At the ML-HSE06+SOC level, In0.625Ga0.375As0.875P0.125/In0.625Al0.375As on AlAs0.5625Sb0.4375(001) (remark: this method failed a lab check) shows a conduction band discontinuity ΔEc (positive if higher in the second layer) of 0.36 eV.
At the ML-HSE06+SOC level, the GaAsP (P content 31.25%)/AlGaP (Al content 18.75%) interface on a (001) GaAs substrate (remark: this method failed a lab check) shows a conduction band discontinuity ΔEc (positive if higher in the second layer) of -0.18 eV.
At the ML-HSE06+SOC level, the AlP/In0.0625Ga0.9375As0.75P0.25 interface on a (001) In0.43Ga0.57As substrate (remark: this method failed a lab check) shows a conduction band discontinuity ΔEc (positive if higher in the second layer) of 0.14 eV.
At the ML-HSE06+SOC level, In0.4375Ga0.5625As0.375Sb0.625/InP on InP(001) (remark: this method failed a lab check) shows a conduction band discontinuity ΔEc (positive if higher in the second layer) of -0.07 eV.
According to ML-HSE06+SOC, GaAs0.5625Sb0.4375/In0.4375Al0.4375Ga0.125As0.875P0.125 on GaAs(110) (remark: this method failed a lab check) has a conduction band discontinuity ΔEc (positive if higher in the second layer) of 0.00 eV.
According to ML-HSE06+SOC, the Al0.625Ga0.375As0.8125P0.1875/In0.5Al0.0625Ga0.4375As interface on a (001) InAs substrate (remark: this method failed a lab check) has a conduction band discontinuity ΔEc (positive if higher in the second layer) of -0.54 eV.
At the ML-HSE06+SOC level, the MgSTe (Te content 6.25%)/GaAsP (P content 50%) interface on a (001) InP substrate (remark: this method failed a lab check) shows a conduction band discontinuity ΔEc (positive if higher in the second layer) of -0.62 eV.
At the ML-HSE06+SOC level, In0.25Al0.6875Ga0.0625P/Al0.3125Ga0.6875As0.1875P0.8125 on GaAs(001) (remark: this method failed a lab check) shows a conduction band discontinuity ΔEc (positive if higher in the second layer) of 0.09 eV.
According to ML-HSE06+SOC, AlAs0.1875Sb0.8125/Al0.3125Ga0.6875As0.625P0.375 on AlAs0.25Sb0.75(001) (remark: this method failed a lab check) has a conduction band discontinuity ΔEc (positive if higher in the second layer) of -0.64 eV.
At the ML-HSE06+SOC level, In0.375Ga0.625N/In0.3125Al0.6875N on GaN(10−10) (remark: this method failed a lab check) shows a conduction band discontinuity ΔEc (positive if higher in the second layer) of 0.68 eV.
According to ML-HSE06+SOC, InAs/In0.125Ga0.875As on GaP(001) (remark: this method failed a lab check) has a conduction band discontinuity ΔEc (positive if higher in the second layer) of 0.69 eV.
At the ML-HSE06+SOC level, the In0.6875Ga0.3125As0.75Sb0.25/InGaSb (In content 12.5%) interface on a (001) AlAs0.0625Sb0.9375 substrate (remark: this method failed a lab check) shows a conduction band discontinuity ΔEc (positive if higher in the second layer) of 0.70 eV.